Learned estimates of DFT results (not first-principles results).

With ML-r2SCAN+rVV10, we obtain for a-GeO2–TeO2–Nb2O5–La2O3 (45.2 mol% GeO2, 41.8 mol% TeO2, 9 mol% Nb2O5, 4 mol% La2O3) (remark: a learned potential made the glass) a modulus of elasticity of 57 GPa. Calculations on a-ZnO–GeO2–WO3–Al2O3 (41.2 mol% ZnO, 38.1 mol% GeO2, 17.5 mol% WO3, 3.1 mol% Al2O3) with ML-r2SCAN+rVV10 (remark: a learned potential made the glass) yield a modulus of elasticity of 66 GPa. Calculations on a-Ag33Ge9Si16S42 (at.%) with ML-r2SCAN+rVV10 (remark: a learned potential made the glass) yield a modulus of elasticity of 40.8 GPa. Calculations on a-Hf0.83Si0.1Zr0.07O0.92N0.72 with ML-r2SCAN+rVV10 (remark: a learned potential made the glass) yield a modulus of elasticity of 161 GPa. With ML-r2SCAN meta-GGA, we obtain for Fe55Ti19Ta18B8 metallic glass (at.%) (remark: a learned potential made the glass; the modulus is about 15% above a fully relaxed glass's) a modulus of elasticity of 134 GPa. Calculations on a-TiO2–BaO–Nb2O5–Ga2O3 (46.2 mol% TiO2, 44 mol% BaO, 8.2 mol% Nb2O5, 1.6 mol% Ga2O3) with ML-r2SCAN+rVV10 (remark: a learned potential made the glass) yield a modulus of elasticity of 62 GPa. With ML-r2SCAN+rVV10, we obtain for a-As18Se67S15 (at.%) (remark: a learned potential made the glass) a modulus of elasticity of 12.2 GPa. With ML-r2SCAN meta-GGA, we obtain for a-Nb9B13N5Te73 (at.%) (remark: a learned potential made the glass; the modulus is about 15% above a fully relaxed glass's) a modulus of elasticity of 22.2 GPa. With ML-r2SCAN+rVV10, we obtain for a-Ga7Te93 (at.%) (remark: a learned potential made the glass) a modulus of elasticity of 19.6 GPa. With ML-r2SCAN+rVV10, we obtain for amorphous Te32Sb35Se33 (remark: a learned potential made the glass) a modulus of elasticity of 19.9 GPa. Calculations on amorphous Co67B27Si6 with ML-r2SCAN meta-GGA (remark: a learned potential made the glass; the modulus is about 15% above a fully relaxed glass's) yield a modulus of elasticity of 202 GPa. With ML-r2SCAN meta-GGA, we obtain for Co61Fe12Zr11B16 metallic glass (at.%) (remark: a learned potential made the glass; the modulus is about 15% above a fully relaxed glass's) a modulus of elasticity of 158 GPa. With ML-r2SCAN+rVV10, we obtain for a-Zn0.86Al0.14O0.43N0.43 (remark: a learned potential made the glass) a modulus of elasticity of 104 GPa. Calculations on a-Bi2O3–ZnO–Nb2O5 (40.6 mol% Bi2O3, 43.8 mol% ZnO, 15.6 mol% Nb2O5) with ML-r2SCAN+rVV10 (remark: a learned potential made the glass) yield a modulus of elasticity of 57 GPa. Calculations on amorphous Ti63Se37 oxide with ML-r2SCAN+rVV10 (remark: a learned potential made the glass) yield a modulus of elasticity of 71 GPa. With ML-r2SCAN+rVV10, we obtain for a-Te34Se66 (at.%) (remark: a learned potential made the glass) a modulus of elasticity of 15.1 GPa. With ML-r2SCAN meta-GGA, we obtain for a-Nb20Fe15Si39B26 (at.%) (remark: a learned potential made the glass; the modulus is about 15% above a fully relaxed glass's) a modulus of elasticity of 188 GPa. Calculations on amorphous Al43Ti43Zr14 oxide with ML-r2SCAN+rVV10 (remark: a learned potential made the glass) yield a modulus of elasticity of 140 GPa. Calculations on a-Ta23Si77 (at.%) with ML-r2SCAN meta-GGA (remark: a learned potential made the glass; the modulus is about 15% above a fully relaxed glass's) yield a modulus of elasticity of 132 GPa. Calculations on a-HfO2–K2O–Bi2O3 (73.4 mol% HfO2, 13.9 mol% K2O, 12.7 mol% Bi2O3) with ML-r2SCAN+rVV10 (remark: a learned potential made the glass) yield a modulus of elasticity of 78 GPa. With ML-r2SCAN+rVV10, we obtain for a-ZnO–GeO2–Al2O3–P2O5 (39.8 mol% ZnO, 36 mol% GeO2, 16.8 mol% Al2O3, 7.5 mol% P2O5) (remark: a learned potential made the glass) a modulus of elasticity of 85 GPa. With ML-r2SCAN+rVV10, we obtain for a-Ta2O5–Al2O3–Nb2O5 (77 mol% Ta2O5, 18 mol% Al2O3, 5 mol% Nb2O5) (remark: a learned potential made the glass) a modulus of elasticity of 92 GPa. With ML-r2SCAN+rVV10, we obtain for a-WO2.37N0.42 (remark: a learned potential made the glass) a modulus of elasticity of 55 GPa. Calculations on a-Fe54Ge12B30C4 (at.%) with ML-r2SCAN meta-GGA (remark: a learned potential made the glass; the modulus is about 15% above a fully relaxed glass's) yield a modulus of elasticity of 177 GPa.